Learned estimates of DFT results for possibly hypothetical materials.

Sr2ZrO4(110) slab [I4/mmm], from the bulk band edges by ML-hybrid DFT (HSE06) → ionization potential 6.44 eV
Ra2Mn8Sn7O24(001) slab [Cmce], from the bulk band edges by ML-DFT (r2SCAN) → ionization potential 4.68 eV
Rb4CaBiI3 [P4/nmm], (201) surface, from the bulk band edges by ML-hybrid DFT (HSE06) → ionization potential 3.16 eV
Ca3NbAs3O [Pnma], (103) surface, from the bulk band edges by ML-hybrid DFT (HSE06) → ionization potential 4.36 eV
CdSiO3(3-2-12) slab [R-3], from the bulk band edges by ML-DFT (r2SCAN) → ionization potential 7.06 eV
ordered Rb0.25Na0.5Li0.25Cl(101) slab [Cmcm], from the bulk band edges by ML-r2SCAN+rVV10 → ionization potential 6.87 eV
RbSmGeSe4 [P212121], (021) surface, from the bulk band edges by ML-DFT (r2SCAN) (remark: 4f levels left out) → ionization potential 5.38 eV
Ca2Bi2O2Se3(001) slab [C2/m], from the bulk band edges by ML-DFT (r2SCAN) → ionization potential 4.95 eV
Cs2WS4(121) slab [Pnma], from the bulk band edges by ML-r2SCAN+rVV10 → ionization potential 5.71 eV
SrMg3Ga6S3O22(211) slab [P-42c], from the bulk band edges by ML-hybrid DFT (HSE06) → ionization potential 8.42 eV
AgBPbS6O(001) slab [P21], from the bulk band edges by ML-hybrid DFT (HSE06) → ionization potential 5.77 eV
BSb7O12 [Fddd], (013) surface, from the bulk band edges by ML-hybrid DFT (HSE06) → ionization potential 6.05 eV
In2AlN3(10-13) slab [P63mc], from the bulk band edges by ML-DFT (r2SCAN) → ionization potential 5.14 eV
Cu2Ge3O8(110) slab [P4332], from the bulk band edges by ML-hybrid DFT (HSE06) → ionization potential 8.46 eV
Rb2VO(Ta2O7) [P212121], (001) surface, from the bulk band edges by ML-r2SCAN+U → ionization potential 3.45 eV
Sr2Ca5MgS8(10-10) slab [P63/mcm], from the bulk band edges by ML-hybrid DFT (HSE06) → ionization potential 5.15 eV
InOF(010) slab [Fddd], from the bulk band edges by ML-DFT (r2SCAN) → ionization potential 8.16 eV
Gd3Y13Zr3Zn2O32(110) slab [C2/c], from the bulk band edges by ML-DFT (r2SCAN) → ionization potential 5.38 eV
CsSc(SeO3)2(10-10) slab [P63mc], from the bulk band edges by ML-hybrid DFT (HSE06) → ionization potential 7.31 eV
Sr3WO6(100) slab [P21/c], from the bulk band edges by ML-hybrid DFT (HSE06) → ionization potential 6.52 eV
BaDy2PdO5 [P4/mbm], (101) surface, from the bulk band edges by ML-hybrid DFT (HSE06) (remark: 4f levels left out) → ionization potential 5.05 eV
Zn2SiS2(712) slab [Imm2], from the bulk band edges by ML-hybrid DFT (HSE06) → ionization potential 5.73 eV
Zn2BeSi2O7(101) slab [P-421m], from the bulk band edges by ML-hybrid DFT (HSE06) → ionization potential 8.63 eV
Sr3GaP3(001) slab [Pnma], from the bulk band edges by ML-hybrid DFT (HSE06) → ionization potential 2.70 eV
LaGeAsO6(0001) slab [P312], from the bulk band edges by ML-hybrid DFT (HSE06) → ionization potential 5.26 eV
CaSe2F10(100) slab [C2/c], from the bulk band edges by ML-hybrid DFT (HSE06) → ionization potential 9.18 eV
RbLaPdO3(111) slab [C2/m], from the bulk band edges by ML-DFT (r2SCAN) → ionization potential 3.70 eV
CdHgZn2Se4 [I-42m], (001) surface, from the bulk band edges by ML-hybrid DFT (HSE06) → ionization potential 5.83 eV
Pr2Se2Te(103) slab [I4/mmm], from the bulk band edges by ML-hybrid DFT (HSE06) (remark: 4f levels left out) → ionization potential 4.85 eV
Ag2W2O7(10-1) slab [P-1], from the bulk band edges by ML-DFT (r2SCAN) → ionization potential 6.40 eV
Al3SbO7 [C2221], (011) surface, from the bulk band edges by ML-hybrid DFT (HSE06) → ionization potential 8.56 eV
AlAs(10-10) slab [P63mc], from the bulk band edges by ML-hybrid DFT (HSE06) → ionization potential 5.73 eV